Estimates, from a fitted model

For each compound: ML-estimated Debye temperature Θ_D [kelvin]; ML-estimated formation enthalpy per atom [eV/atom]
KLi2O3 is 491, -1.56
ErNB4 is 697, -0.81
Dy2CoMg8 is 298, -0.10
K4Cu3F10 is 344, -2.46
CdTiCo2Sb2 is 299, -0.33
As2Ge2Pr is 289, -0.67
KZr2AgSe3S2 is 219, -1.42
LaV5IO11 is 374, -2.64